Formula & Space group & System & Theory & Remark & Result \\
\hline
strontium tantalum tin nitride Sr7Ta9Sn3N14 & #148 & - & ML-r2SCAN meta-GGA & - & shear elastic modulus 68 GPa \\
CrAs3Se6 & #11 & antisite selenium on the chromium sublattice, at the chemical potential limit most favorable to the defect & ML-r²SCAN+rVV10 with HSE06 band edges & further charges may be stable & defect formation energy at mid-gap 0.95 eV \\
BaGePt3O9 & #188 & lanthanum substitutional on barium, at the chemical potential limit most favorable to the defect & ML-r²SCAN with HSE06 band edges & further charges may be stable & defect formation energy at mid-gap 0.97 eV \\
Ag(111) on Na2O(110) (antifluorite structure) & - & - & ML-r²SCAN+rVV10 with HSE06 band edges & - & electron barrier height 1.29 eV \\
(100) intermetallic Zr20Zn6Pd4Pt surface & #115 & - & ML-r2SCAN meta-GGA & - & electron work function 3.71 eV \\
Fm-3m K2S(111) on Cmcm InI(111) & - & - & ML-r²SCAN+rVV10 with HSE06 band edges & - & valence band offset of K2S with respect to InI -1.01 eV \\
cubic scandium trialuminide (111) on top of tetragonal Ba2ZrO4(001) & - & - & ML-r²SCAN+rVV10 with HSE06 band edges & this method failed a lab check & electron barrier height 0.57 eV \\
intermetallic TmMgAl & #189 & - & ML-r2SCAN meta-GGA & 4f levels left out & estimated electronic band gap 0.00 eV \\
BaCaPH & P4/nmm & Cr on Ca's site, in the growth that favours it most & ML-r²SCAN with HSE06 band edges & further charges may be stable & defect formation energy at mid-gap 1.22 eV \\
ordered K0.5Rb0.5Cr2Te4 & #147 & - & ML-r2SCAN meta-GGA & - & shear elastic modulus 13.4 GPa \\
intermetallic Sc3RuPd2 & #123 & neutral vacancy on the palladium sublattice, palladium-rich environment & ML-r2SCAN meta-GGA & - & formation energy 1.99 eV \\
gallium hafnium vanadium selenide GaHf2V2Se8 & #35 & - & ML-r2SCAN meta-GGA & - & enthalpy of formation -1.20 eV atom⁻¹ \\
cubic cadmium selenide (110) covered by orthorhombic lanthanum lutetium oxide (100) & - & - & ML-r²SCAN+rVV10 & this method failed a lab check & work of interfacial separation 0.98 J/m2 \\
glassy Te44Si23Se17Ge16 & - & - & ML-r²SCAN with HSE06's shift & a learned potential made the glass; this method failed a lab check & estimated Tauc gap 1.05 eV \\
Y6AgV5 & Cmmm & - & ML-r2SCAN meta-GGA & - & shear elastic modulus 30.9 GPa \\
Sr3ScV3O12 & P212121 & - & ML-HSE06 hybrid DFT & - & estimated electronic band gap 4.93 eV \\
ordered Rb1.5Na0.5CrO4 & #8 & - & ML-r2SCAN meta-GGA & - & CBM effective mass 10.4 m₀ \\
titanium arsenide Ti2As & #189 & (11-21) slab & ML-r2SCAN meta-GGA & - & ΔE_H2O* (r2SCAN) -1.39 eV \\
amorphous Si36Ti35Hf29 oxide & - & - & ML-r²SCAN+rVV10 & a learned potential made the glass & elastic modulus 95 GPa \\
Co7ZnSi16 & P-3m1 & - & ML-r²SCAN, quasi-harmonic to first order & - & r2SCAN-calculated average linear thermal expansivity at T = 300 K 8.8 ppm/K \\
glassy Pb41Sb21As20Zr18 & - & - & ML-r²SCAN+rVV10 & a learned potential made the glass & elastic modulus 36.4 GPa \\
Ba2Lu2O5 & C2/m & interstitial Ni & an ML model of the study of a defect (r²SCAN, against HSE06's band edges) & further charges may be stable & ΔEf of the defect at midgap under optimal growth conditions for its formation 1.89 eV \\
cubic potassium chloride (100) with a t-HfO2(001) overlayer & - & - & ML-r²SCAN+rVV10 with HSE06 band edges & - & valence band offset of HfO2 with respect to KCl -0.72 eV \\
Nb & - & dilute solid solution of molybdenum & ML-r2SCAN meta-GGA & - & heat of solution ΔH_sol from the pure element -0.27 eV \\
scandium tantalum silver fluoride Sc2TaAg5F16 & #65 & - & ML-r2SCAN meta-GGA & - & estimated electronic band gap 2.41 eV \\
lanthanum ruthenium indium carbide La2RuInC & #123 & - & ML-r2SCAN meta-GGA & - & shear elastic modulus 38.6 GPa \\
iridium(111)/Al-ended Ti2AlN(0001) stack & - & - & ML-r²SCAN+rVV10 & this method failed a lab check & work of separation (WoS) 5.01 J/m2 \\
Sr4As2O & #139 & nitrogen substitutional on oxygen & ML-r²SCAN+rVV10 with HSE06 band edges & further charges may be stable & trap level Et − Ev (1-/0) 0.40 eV \\
Fe6W7(PO4)6Te14 & #143 & - & ML-HSE06+D3 & - & enthalpy of formation -1.37 eV atom⁻¹ \\
strontium germanate/lanthanum aluminate interface, coherently strained to (001)-oriented PrScO3 & - & - & an ML model of a dielectric-dependent hybrid + spin-orbit coupling & this method failed a lab check & valence band offset of SrGeO3 with respect to LaAlO3 0.06 eV \\
germanium/In0.125Al0.6875Ga0.1875P interface, coherently strained to (110)-oriented Ge & - & - & ML-HSE06 + spin-orbit coupling & this method failed a lab check & conduction band offset of In0.125Al0.6875Ga0.1875P with respect to Ge -0.02 eV \\
glassy Ge0.8As0.2 & - & - & an ML model of a learned potential & - & density 4.90 g/cm3 \\